Estimated by a model fitted to DFT

When Se in place of one O atom beside an Al atom occupying a Si site in alpha-quartz SiO2 is calculated with ML-HSE06, the binding energy of the complex formed via Al_Si(-1) + Se_O(+1) → Al_Si–Se_O(0) is 1.81 eV.

When a nearest-neighbor pair of an extra, interstitial K atom and Mo substituting for Al in wurtzite AlN is calculated with estimated HSE06, the binding energy (positive if they attract) (Mo_Al(+1) + K_i(+1) → Mo_Al–K_i(+2)) is -0.28 eV.

We ran ML-estimated HSE06 on F on C's site next to Ge on C's site in 4H-SiC [P63mc] and found that its binding energy for F_C(0) + Ge_C(0) → F_C–Ge_C(0) is 1.12 eV.

We ran ML-estimated HSE06 on a tungsten atom occupying a gallium site beside a carbon atom occupying a gallium site in wurtzite GaN [P63mc] and found that its fixed-charge binding energy (q = +2) is 0.47 eV.

We ran estimated HSE06 on a single Li atom replacing Hf and the O monovacancy side by side in m-HfO2 and found that its complex binding energy, Li_Hf(0) + v_O(+2) → Li_Hf–v_O(+2) is 1.25 eV.

When As at a site normally held by Ga next to a single Mo atom replacing Ga in monoclinic Ga2O3 is calculated with ML-HSE06, the binding energy with the Fermi level at the conduction band's bottom is 0.1 eV.

We ran surrogate HSE06 on the Be_Al-V_Al pair in θ-Al2O3 and found that its charge-neutral pair binding energy is 0.63 eV.

When S on Ge's site next to interstitial Cu in diamond-cubic Ge [Fd-3m] is calculated with surrogate HSE06, the binding energy in the neutral charge state is 0.79 eV.